Properties predicted by machine learning for real and hypothetical materials (not simulated directly):

amorphous Si40Sr30Y25Zr5 oxynitride with 17% N
functional: ML-r2SCAN+rVV10
remark: a learned potential made the glass
Young's modulus: 85 GPa